formula & space group & case & method & remark & result \\
\hline
1L-PtS2/Ta2Se & - & - & ML-r2SCAN+rVV10 with HSE06 band edges & this method failed a lab check & barrier height ΦBn 0.45 eV \\
Zr5ScGe2 & I4/mcm & - & ML-r2SCAN meta-GGA & - & predicted energy band gap 0.00 eV \\
1L-SnO/Pd(100) & - & - & ML-r2SCAN+rVV10 & - & energy per unit area to separate the interface into unrelaxed slabs 2.52 J m⁻² \\
amorphous W70P15Si15 & - & - & ML-r2SCAN meta-GGA & a learned potential made the glass & material density 15.14 g/cc \\
In0.4375Ga0.5625As/Zn0.375Cd0.25Mg0.375Se on GaAs(001) & - & - & ML-HSE06 + spin-orbit coupling & this method failed a lab check & ΔEv (In0.4375Ga0.5625As relative to Zn0.375Cd0.25Mg0.375Se) 1.25 eV \\
Na2CaNpO4 & P2/m & (100) surface, from the bulk band edges & ML-HSE06 hybrid DFT & - & IP 3.41 eV \\
Zr11AsS8 & C2/m & (110) surface & ML-r2SCAN meta-GGA & - & electron work function 3.30 eV \\
Cs2InBTe5 & I-42d & - & ML-r2SCAN+rVV10 & - & me* 0.73 mₑ \\
Cd9Te7Se2 & I41/amd & - & ML-r2SCAN+rVV10 & - & shear modulus 15.3 GPa \\
Fe5B3 & I4/mcm & - & ML-r2SCAN meta-GGA & - & average linear thermal expansion coefficient at room temperature 8.0 10⁻⁶/K \\
ZnGaSi2Ni16P2 & Immm & - & ML-PBEsol + spin-orbit coupling & - & bulk resistivity at room temperature 25.5 micro-ohm cm \\
RhVZn4Al2 & P4/mmm & (1 1 2) facet & ML-r2SCAN meta-GGA & - & electron work function 4.58 eV \\
Ba2PtI2 & R-3m & - & ML-r2SCAN and HSE06 & - & clamped-ion dielectric permittivity ε(∞) 5.07 \\
Mg2In2GaBiTe8 & P21 & - & ML-r2SCAN meta-GGA & - & E_f -0.57 eV per atom \\
Ru2MoGa & P4/mmm & - & ML-r2SCAN meta-GGA & - & free-carrier plasma frequency 5.76 eV \\
a-Ga32Ge18Te45Se5 & - & - & ML-r2SCAN+rVV10 & a learned potential made the glass & Young's modulus 34.6 GPa \\
Nb6Co2C3S6 & C2/m & - & ML-r2SCAN meta-GGA & - & predicted energy band gap 0.00 eV \\
SmCu3Al4O12 & Im-3 & - & ML-r2SCAN+U and HSE06 & - & clamped-ion dielectric permittivity ε(∞) 5.19 \\
amorphous 69.8TiO2–26GeO2–2.6La2O3–1.6Al2O3 (mol%) & - & - & ML-r2SCAN+rVV10 & a learned potential made the glass & ΔEf -2.93 eV per atom \\
La7MgV2Hg2O10 & Pmn21 & - & ML-r2SCAN meta-GGA & - & E_f -2.84 eV per atom \\
orthorhombic perovskite YInO3 & - & missing O atom (VO) & ML-r2SCAN with HSE06 band edges & further charges may be stable & charge-state transition level (1+/0) referenced to the VBM 2.96 eV \\
orthorhombic Ba5Sb4(100)/CsCl-type LiTl(111) & - & - & ML-r2SCAN+rVV10 & this method failed a lab check & work of interfacial separation 1.01 J m⁻² \\
amorphous Ag35Sb5S60 & - & - & ML-r2SCAN+rVV10 & a learned potential made the glass & material density 5.02 g/cc \\
In0.625Ga0.375Sb/In0.125Al0.875Sb on InP(110) & - & - & ML-HSE06 + spin-orbit coupling & this method failed a lab check & ΔEc (In0.125Al0.875Sb relative to In0.625Ga0.375Sb) 0.33 eV \\